| formula | symmetry | functional | ω_p [eV] |
|---|---|---|---|
| Ti4In5Au15 | C2/m | ML-r2SCAN meta-GGA | 2.69 |